niobium zirconium carbide Nb4ZrC3 [P63/mmc], (0001)-oriented surface by ML-r2SCAN => S adsorption energy (r2SCAN) -3.68 eV
scandium molybdenum carbide Sc3MoC4 [Immm], (1 2 3)-oriented surface by ML-RPBE => RPBE ΔE_ads(*N) -1.47 eV
titanium tungsten carbide TiW5C6 [C2/m], (1 3 1)-oriented surface by ML-RPBE => RPBE ΔE_ads(*H) -0.10 eV
BePtSe3 [R3m], (11-20) surface by ML-RPBE => RPBE ΔE_ads(*H) -0.16 eV
yttrium scandium oxide YSc3O6 [P21/m], (3 0 -1)-oriented surface by an ML model of the study of adsorption in HSE06 (starting from r2SCAN's structures) => hybrid-DFT (HSE06) adsorption energy for *F 0.60 eV
lanthanum silver telluride LaAgTe2 [R-3m], (01-12)-oriented surface by ML-RPBE => RPBE ΔE_ads(*H) 1.12 eV
Fe2Au2Sn [R-3m], (01-15) surface by ML-r2SCAN => H adsorption energy (r2SCAN) -0.31 eV
niobium molybdenum indium boride Nb3MoInB4 [Immm], (1 0 1)-oriented surface by ML-RPBE => RPBE ΔE_ads(*C) 1.55 eV
Ru-Ir-Ga compound Ru2IrGa3 [P4/mmm], (1 1 3)-oriented surface by an ML model of the study of adsorption in HSE06+D4 (starting from r2SCAN's structures) => ΔE_O* (HSE06+D4) 0.29 eV
magnesium titanium oxide MgTiO [Pmma], (1 0 0)-oriented surface by ML-RPBE => RPBE ΔE_ads(*N) -2.00 eV
Ni2W(CSb)8 [Immm], (001) surface by ML-RPBE => RPBE ΔE_ads(*H) 0.20 eV
Ba3Ti2O7 [I4/mmm], (001) surface by ML-r2SCAN => *CO adsorption energy ΔE from r2SCAN -0.53 eV
indium arsenide InAs [F-43m], (1 1 0)-oriented surface by ML-r2SCAN => F adsorption energy (r2SCAN) -0.11 eV
NTiGe4 [Amm2], (1 0 2)-oriented surface by ML-r2SCAN => H adsorption energy (r2SCAN) -0.30 eV
Hf7ZrTi7CrO32 [P1], (112) surface by an ML model of the study of adsorption in HSE06+D4 (starting from r2SCAN's structures) => ΔE_ads(OH) at the HSE06-D4 level 0.65 eV
Ta-In compound TaIn3 [Pmmn], (0 0 1)-oriented surface by ML-RPBE => RPBE ΔE_ads(*H) -0.14 eV
iridium vanadium oxide Ir2VO7 [C2/c], (0 0 1)-oriented surface by an ML model of the study of adsorption in HSE06+D4 (starting from r2SCAN+rVV10's structures) => ΔE_O* (HSE06+D4) 2.49 eV
Ti3Co15B6Ru5 [Pc], (100) surface by an ML model of the study of adsorption in HSE06+D4 (starting from r2SCAN's structures) => ΔE_H* (HSE06+D4) -1.04 eV
Ba2HfRh4V [I4/mmm], (301) surface by ML-RPBE => RPBE ΔE_ads(*H) -0.57 eV
Ba-Zn-In compound Ba5ZnIn2 [Pbam], (0 3 1)-oriented surface by ML-RPBE => RPBE ΔE_ads(*N) -0.77 eV
Pt-Al compound PtAl3 [I4/mmm], (1 1 4)-oriented surface by an ML model of the study of adsorption in HSE06+D4 (starting from r2SCAN's structures) => ΔE_ads(OH) at the HSE06-D4 level -1.61 eV
Au2GeP3 [Pc], (011) surface by ML-r2SCAN => H adsorption energy (r2SCAN) -0.69 eV
Ni-Pt-Al compound Ni4PtAl [C2/m], (1 0 0)-oriented surface by ML-r2SCAN => N adsorption energy (r2SCAN) -0.24 eV
YAuSnSeS2 [Cmcm], (110) surface by ML-r2SCAN => O adsorption energy (r2SCAN) 1.04 eV
BaSc2S4 [Fd-3m], (111) surface by ML-RPBE => RPBE ΔE_ads(*H) 0.42 eV
silver mercury indium telluride AgHg2InTe4 [I-42m], (1 0 1)-oriented surface by an ML model of the study of adsorption in HSE06+D4 (starting from r2SCAN+rVV10's structures) => ΔE_S* (HSE06+D4) 0.60 eV
manganese zinc germanide MnZn15Ge4 [P4/mmm], (1 1 5)-oriented surface by ML-RPBE => RPBE ΔE_ads(*C) 3.58 eV
Pt-Sn compound Pt3Sn [I4/mcm], (1 0 1)-oriented surface by ML-RPBE => RPBE ΔE_ads(*O) 1.63 eV
Pt2As3Sb [P21], (1 0 0)-oriented surface by ML-r2SCAN => *CO adsorption energy ΔE from r2SCAN -0.92 eV
molybdenum phosphide MoP2 [I4/mmm], (1 1 0)-oriented surface by ML-RPBE => RPBE ΔE_ads(*O) 0.11 eV
Zr-Au-Hg compound ZrAuHg [Pnma], (2 1 0)-oriented surface by an ML model of the study of adsorption in HSE06+D4 (starting from r2SCAN's structures) => ΔE_ads(OH) at the HSE06-D4 level -1.57 eV
strontium tantalum copper arsenide SrTaCu2As3 [P-4m2], (1 1 2)-oriented surface by ML-r2SCAN => *CO adsorption energy ΔE from r2SCAN -1.59 eV